Machine-learning estimates, not calculations

Q: What does estimated HSE06 hybrid DFT give for Na on Zr's site next to Na on Zr's site in monoclinic ZrO2 [P21/c]?
A: The pair binding energy (positive if bound) for neutral defects is 2.4 eV.

Q: What does ML-estimated HSE06 hybrid DFT give for the (Vac_Ga–As_Ga) defect complex in zincblende GaSb [F-43m, cubic] (remark: shallow levels aren't counted)?
A: The E(-1/0) - E_VBM is 0.17 eV.

Q: What does estimated HSE06 hybrid DFT give for the (Hf_C–Be_Si) defect complex in 4H-SiC [P63mc, hexagonal]?
A: The pair binding energy (positive if bound) for neutral defects is 4.23 eV.

Task: estimate the ML-estimated r2SCAN meta-GGA result for interstitial Br diffusion in BAs [F-43m, cubic] (zinc-blende, q=+1).
Answer: migration barrier 1.72 eV

Task: estimate the surrogate HSE06 hybrid DFT result for Li on Al's site next to Mg on Al's site in α-Al2O3 [R-3c].
Answer: pair binding energy (positive if bound) for Li_Al[0] + Mg_Al[-1] ⇌ (Li_Al–Mg_Al)[-1] 0.38 eV

Q: What does ML-HSE06 hybrid DFT give for the (Vac_Ga–As_Ga) defect complex in ZB GaAs?
A: The pair binding energy (positive if bound) for As_Ga[+2] + Vac_Ga[-2] ⇌ (As_Ga–Vac_Ga)[0] is 1.36 eV.

Task: estimate the surrogate r2SCAN meta-GGA result for Vac_F-mediated I_F diffusion in CaF2 [Fm-3m, cubic] (fluorite-type, q=+3).
Answer: migration barrier 2.44 eV

Task: estimate the ML-HSE06 hybrid DFT result for W migration by the interstitial mechanism in InP [F-43m] (zinc-blende, charge 0).
Answer: migration barrier 1.21 eV

Q: What does estimated HSE06 hybrid DFT give for the (F_O–C_La) defect complex in hexagonal La2O3?
A: The pair binding energy (positive if bound) for C_La[+2] + F_O[+1] ⇌ (C_La–F_O)[+3] is 0.32 eV.

Task: estimate the surrogate HSE06 hybrid DFT result for Li on Al's site next to interstitial N in wurtzite AlN [P63mc] (remark: shallow levels aren't counted).
Answer: E(-1/0) - E_VBM 1.96 eV

Task: estimate the ML-HSE06 hybrid DFT result for the (Mo_Zn–Mg_Zn) defect complex in wurtzite ZnO.
Answer: pair binding energy (positive if bound) for neutral defects 0.01 eV

Q: What does ML-predicted HSE06 hybrid DFT give for P on In's site next to Si on In's site in bixbyite In2O3 [Ia-3]?
A: The pair binding energy (positive if bound) for neutral defects is 0.84 eV.

Task: estimate the surrogate HSE06 hybrid DFT result for the (Fe_i–Zn_Si) defect complex in diamond cubic Si [Fd-3m, cubic].
Answer: pair binding energy (positive if bound) for neutral defects 1.72 eV

Task: estimate the estimated HSE06 hybrid DFT result for the (Ni_i–Li_i) defect complex in wurtzite GaN [P63mc, hexagonal] (remark: shallow levels aren't counted).
Answer: E(+1/+2) - E_VBM 1.31 eV

Q: What does estimated HSE06 hybrid DFT give for the (N_i–F_i) defect complex in m-HfO2?
A: The pair binding energy (positive if bound) for neutral defects is 2.26 eV.

Task: estimate the ML-estimated HSE06 hybrid DFT result for Vac_O-mediated S_O diffusion in SnO [P4/nmm, tetragonal] (tetragonal, q=0).
Answer: migration barrier 2.12 eV

Q: What does estimated HSE06 hybrid DFT give for the (N_i–Cu_i) defect complex in monoclinic Ga2O3?
A: The pair binding energy (positive if bound) for neutral defects is 2.35 eV.

Q: What does ML-HSE06 hybrid DFT give for the (O_i–Re_Si) defect complex in zincblende SiGe (atomically ordered alloy) (remark: shallow levels aren't counted)?
A: The E(-1/0) - E_VBM is 1 eV.

Q: What does ML-estimated HSE06 hybrid DFT give for the (Fe_i–Cu_i) defect complex in B1 MgO?
A: The pair binding energy (positive if bound) for EF at midgap is -0.07 eV.

Task: estimate the ML-predicted HSE06 hybrid DFT result for the (Vac_Sn–Li_Sn) defect complex in rutile SnO2 [P42/mnm, tetragonal].
Answer: pair binding energy (positive if bound) for Li_Sn[-1] + Vac_Sn[0] ⇌ (Li_Sn–Vac_Sn)[-1] 2.09 eV

Task: estimate the ML-predicted HSE06 hybrid DFT result for the (O_i–Cu_i) defect complex in α-quartz SiO2 [P3221, trigonal].
Answer: pair binding energy (positive if bound) for Cu_i[+1] + O_i[-2] ⇌ (Cu_i–O_i)[-1] 3.06 eV

Task: estimate the estimated HSE06 hybrid DFT result for Se on O's site next to Ta on Sc's site in cubic Sc2O3 [Ia-3].
Answer: pair binding energy (positive if bound) for neutral defects 0.7 eV

Task: estimate the estimated HSE06 hybrid DFT result for the (Nb_W–Al_W) defect complex in 2H-WSe2.
Answer: pair binding energy (positive if bound) for neutral defects 0.26 eV

Task: estimate the surrogate HSE06 hybrid DFT result for the (Cr_i–Mg_C) defect complex in C [Fd-3m, cubic].
Answer: pair binding energy (positive if bound) for Mg_C[0] + Cr_i[+1] ⇌ (Mg_C–Cr_i)[+1] 5 eV